Estimates for ideal, clean interfaces

Nb₅Se₄(100) deposited on SnO₂(110) by ML-r²SCAN+rVV10 (remark: this method failed a lab check: work of separation) → work per unit area to separate the interface into two free surfaces 0.5 J/m²
Fm-3m InTe(100) on I4/m Ta4N5(001) by ML-r²SCAN+rVV10 → work per unit area to separate the interface into two free surfaces 1.4 J/m²
CoSn(202̄1) deposited on Ir₃Si(101) by ML-r²SCAN+rVV10 → work per unit area to separate the interface into two free surfaces 3.6 J/m²
Ag(110) deposited on V₃B₄(110) by ML-r²SCAN+rVV10 → work per unit area to separate the interface into two free surfaces 2.5 J/m²
AgMg(110) on orthorhombic perovskite-structured LaGaO₃(010) by ML-r²SCAN+rVV10 (remark: this method failed a lab check: a work of adhesion's change between two substrates) → reversible work per unit area to separate the interface into two free surfaces 2.4 J/m²
Be(0001) on berlinite-structured GaPO₄(011̄2) by ML-r²SCAN+rVV10 (remark: this method failed a lab check: a work of adhesion's change between two substrates) → reversible work per unit area to separate the interface into two free surfaces 1.2 J/m²
ThP(100) deposited on LiCl(100) by ML-r²SCAN+rVV10 (remark: this method failed a lab check: work of separation) → work per unit area to separate the interface into two free surfaces 0.5 J/m²
Cu(111) on Co2Si-structured Ni₂Si(100) by ML-r²SCAN+rVV10 (remark: this method has passed no lab check, and failed one on pairs that react) → reversible work per unit area to separate the interface into two free surfaces 3.1 J/m²
CrO₂(101) deposited on SmRh(110) by ML-r²SCAN+rVV10 → work per unit area to separate the interface into two free surfaces 3.3 J/m²
Ti(0001) on monoclinic tungsten trioxide-structured WO₃(001) by ML-r²SCAN+rVV10 (remark: this method failed a lab check: a work of adhesion's change between two substrates) → reversible work per unit area to separate the interface into two free surfaces 3.8 J/m²
LiRhO₂(101̄4) deposited on LiI(100) by ML-r²SCAN+rVV10 → work per unit area to separate the interface into two free surfaces 0.7 J/m²
Ta(110) on rock salt-structured TiC(110) by ML-r²SCAN+rVV10 (remark: this method has passed no lab check, and failed one on pairs that react) → reversible work per unit area to separate the interface into two free surfaces 5.3 J/m²